Estimates, from a fitted model

Columns: ML-estimated band gap [eV]; ML-estimated electronic permittivity; ML-estimated incompressibility [GPa]; ML-estimated zero-frequency dielectric constant; ML-estimated thermal conductivity [W/(m K)]
Li2Al2SiPtSe7 = 2.0 5.7 35.1 9.3 1.13
Na1.8Ag0.2CuSbS3 = 1.8 6.3 29.6 16.8 0.60
CaGa4Te3S4 = 2.2 6.5 37.4 11.5 1.20
SnScCs2Br6Cl3 = 3.0 3.1 10.7 7.1 0.379
MnLuTb2P3O9 = 4.0 3.4 121 10.3 2.50
Cu0.1Ag0.9InTe2 = 1.0 9 35.8 11.3 1.38
Na0.97Ag0.03LiTe = 2.9 4.8 25.2 10.4 1.60
Ga0.36In0.64As0.76Sb0.24 = 0.44 13 62 15.4 4.77